amorphous Si69Ta31 at 2.442 g/cm³; ML-r2SCAN+rVV10 (remark: a learned potential made the glass); elastic modulus: 161 GPa
NiPd6Rh in C2/m, no. 12; ML-DFT (r2SCAN); estimated band gap Eg: 0.00 eV